Machine-learning estimates for materials that may not exist (not calculations):

EuGe2Zn2 (No. 129) by ML-r2SCAN meta-GGA => predicted Eg 0.00 eV
C5H5MnIN6O (P21/c) by ML-r²SCAN+rVV10 => predicted Eg 1.74 eV
La4Tl3 (No. 139) by ML-r2SCAN meta-GGA => predicted Eg 0.00 eV
GaMoO3 (No. 194) by ML-r²SCAN+U => predicted Eg 2.28 eV